Output of a DFT surrogate for known or invented materials (not first-principles results).

orthorhombic O2 Sn1 [Pbcn, No. 60], Sn-site Fe by ML-r2SCAN with HSE06 band edges (remark: further charges may be stable) → E(-/0) - E<sub>VBM</sub> 2.21 eV
BiOCl monolayer supported on Mo(100) by ML-r2SCAN+rVV10 → rigid work of separation 1.05 J/m2
triclinic Mn5 O18 Sr1 Y6 [P1, No. 1] by ML-r2SCAN+U → compression modulus 169 GPa
tetragonal Cu1 In4 Ti5 [P4/mmm, No. 123] by ML-r2SCAN meta-GGA → predicted band gap 0.00 eV
rhombohedral Bi2 Pb3 Po2 S4 [R-3m, No. 166] by ML-HSE06 hybrid DFT → predicted band gap 0.60 eV
tetragonal Ni2 Se4 Sn1 Zn1 [I-42m, No. 121] by ML-DFT (PBEsol) → compression modulus 71 GPa
tetragonal Cs3 H3 Mo1 Se7 [P4/mmm, No. 123] by ML-r2SCAN meta-GGA → average lattice thermal conductivity κ<sub>L</sub> at 300 K without isotope scattering (Boltzmann transport equation, r2SCAN) 0.43 W/(m·K)
trigonal K1 Mo1 Na1 O6 W1 [P3m1, No. 156], (11-20) facet by ML-r2SCAN meta-GGA → work function Φ 4.16 eV
Ag<sub>0.5</sub>K<sub>0.5</sub>SbO<sub>3</sub>/KNb<sub>0.75</sub>Ta<sub>0.25</sub>O<sub>3</sub> interface on AgTaO<sub>3</sub>(001) by an ML model of a dielectric-dependent hybrid with spin–orbit coupling (remark: this method failed a lab check) → conduction band offset (second layer relative to the first layer) 1.48 eV
arsenene monolayer supported on Au(110) by ML-r2SCAN+rVV10 with HSE06 band edges (remark: this method failed a lab check) → n-SBH 0.65 eV
BaNiC2 [P4/mmm], (104) surface by ML-RPBE → energy of oxygen adsorption with the revised Perdew–Burke–Ernzerhof (RPBE) functional -0.39 eV
crystalline Ta3ZrN4 on amorphous ZrO2 with 2 O/nm² between them by ML-r2SCAN meta-GGA (remark: a learned potential made the glass; this method failed a lab check) → Φ<sub>m</sub>,eff 3.98 eV